Rough figures, taken from calculations and perturbed at random

HfO2 in Pca21, Sc on Hf's site next to Ta on Hf's site | approximate HSE06 hybrid DFT (remark: some electrons of Sc_Hf–Ta_Hf(-5) may be the host's own; Sc_Hf–Ta_Hf(-5) may not be converged; some electrons of Ta_Hf(-4) may be the host's own) | binding energy (energy cost of separating the pair) for Sc_Hf′ + Ta_Hf′′′′ -> (Sc_Hf–Ta_Hf)′′′′′: -0.77 eV
4H-SiC, (P_Si–Ga_Si) defect complex | approximate HSE06 hybrid DFT | binding energy (energy cost of separating the pair) for neutral pair from neutral constituents: 3.28 eV